ML-r²SCAN with HSE06's shift gives glassy 75.4Sc2O3·24.6HfO2 (remark: a learned potential made the glass; this method failed a lab check) an index of refraction at 633 nm of 2.104. ML-DFT-HSE06 gives Ta2Sb7MoSe2 in R3m an estimated energy gap including spin-orbit interaction of 0.07 eV. ML-DFT-r2SCAN predicts that Ca4TiNi5 in P4/mmm has a transport spin polarization of 3 %. ML-DFT-r2SCAN gives Y3Ni3Al8 in C2/m, No. 12 a density of states at the Fermi level with spin-orbit coupling of 0.419 per eV per atom.